Estimates for ideal, clean interfaces

At the surrogate r²SCAN+rVV10 level, Pnma PdSi(011) on P-3m1 Tm2O2S(01-11) (remark: this method failed a lab check: work of separation) shows a work of separation of 1.43 J/m2.

According to surrogate r²SCAN+rVV10, W (110) [Im-3m] with a cubic NbIr3 (110) overlayer has a work of separation of 5.95 J/m2.

According to surrogate r²SCAN+rVV10, Immm V3B4(001) on P6/mmm ThNi2(0001) has a work of separation of 5.54 J/m2.

According to surrogate r²SCAN+rVV10, monoclinic Zn2V2O7 (111) with an orthorhombic K2SO4 (001) overlayer has a work of separation of 0.42 J/m2.

At the surrogate r²SCAN+rVV10 level, Rh(001) on C-ended Ti3AlC(111) (antiperovskite structure) (remark: this method has passed no lab check, and failed one on pairs that react) shows a work of separation of 5.68 J/m2.

At the surrogate r²SCAN+rVV10 level, cubic RhSi (111) with a tetragonal In (110) overlayer shows a work of separation of 2.58 J/m2.